Surrogate-model predictions

| Crystal | Functional | Remark | Work of separation [J m⁻²] |
|---|---|---|---|
| P6/mmm MgB2(0001) on Fm-3m ZrB12(111) | ML-predicted r²SCAN+rVV10 | - | 5.39 |
| ZrAl₃(001)/MgGeP₂(110) | ML-predicted r²SCAN+rVV10 | this method failed a lab check: work of separation | 1.63 |
| Pm-3m TlBr(110) on Fm-3m GeTe(100) | ML-predicted r²SCAN+rVV10 | - | 0.31 |
| TiAl₃(001)/LaRh₂(100) | ML-predicted r²SCAN+rVV10 | - | 4.19 |
| BAs(111)B/Nd₂O₃(0001) | ML-predicted r²SCAN+rVV10 | - | 1.25 |
| R-3c Zr3O(0001) on R-3c Al2O3(0001) | ML-predicted r²SCAN+rVV10 | this method failed a lab check: work of separation | 2.03 |
| K₂PtS₂(011)/Ac₂O₃(011̄1) | ML-predicted r²SCAN+rVV10 | - | 0.65 |
| MgF₂(101)/PbBr₂(001) | ML-predicted r²SCAN+rVV10 | - | 0.35 |
| Pm-3m TbZn(100) on Cmcm Pd3Te2(010) | ML-predicted r²SCAN+rVV10 | - | 3.32 |
| V₃B₄(001)/Cu₃Au(100) | ML-predicted r²SCAN+rVV10 | - | 4.07 |
| TiAlN₂(001) [rock salt (100)]/Ti₂N(110) | ML-predicted r²SCAN+rVV10 | - | 3.65 |
| Li(100)/MgF₂(101) | ML-predicted r²SCAN+rVV10 | this method failed a lab check: work of separation | 0.78 |
| NaN₃(011̄2)/SrO(100) | ML-predicted r²SCAN+rVV10 | - | 0.47 |
| Ta₅Si₃(110)/TbZn(100) | ML-predicted r²SCAN+rVV10 | - | 3.59 |
| Ama2 Sr2SnS4(010) on Fd-3m Gd2Ti2O7(110) | ML-predicted r²SCAN+rVV10 | - | 1.02 |
| Pbcn FeAl3Si2(110) on R-3c AlF3(0001) | ML-predicted r²SCAN+rVV10 | this method failed a lab check: work of separation | 0.91 |